Estimates, from a fitted model

# ML-estimated enthalpy of formation [eV/at.]; ML-estimated melting point T_m [K]; ML-estimated Debye characteristic temperature [K]; ML-estimated thermal conductivity [W/(m K)]
Mo2As: -0.18, 1842, 370, 12.6
Sn3S4: -0.51, 970, 220, 1.13
NaRb2NdCl6: -2.43, 1017, 190, 0.81
Rb2NaGdF6: -3.58, 1228, 280, 1.51
Ag2PdF4: -1.32, 839, 180, 1.09
BiS0.46Se0.54I: -0.38, 801, 130, 0.57
Nb2.99Ni10.01: -0.30, 1661, 400, 39.0
Ho4Pr6O15: -3.81, 2378, 380, 2.16
ZrCr: -0.04, 1784, 300, 18.7
Eu2Hf2O7: -3.71, 2520, 440, 2.76
Na2LiB3H12: -0.32, 646, 420, 3.37
FSi2: -1.12, 934, 430, 11.3
GdMnC2: -0.39, 2075, 460, 8.2
Ru2.44Rh0.56O4: -1.01, 1601, 480, 13.1
EuY3TiPt3O14: -2.56, 1872, 410, 3.03
hexagonal La2Pd9Pb (space group No. 191): -0.64, 1692, 260, 24.7
Tl6SI3.25Br0.75: -0.60, 685, 97, 0.261
orthorhombic Ag3As (space group No. 25): 0.03, 911, 190, 24.7
Ba2PtS4: -1.52, 1469, 220, 1.28
Fe2Ti2O7: -2.57, 1791, 610, 5.8
Cu2Se5S3: -0.08, 635, 220, 1.50
Mg2Si3: -0.05, 1101, 470, 9.7
SrCl2O2: -1.46, 716, 240, 1.29
Na5B8ClO15: -2.56, 1102, 520, 2.49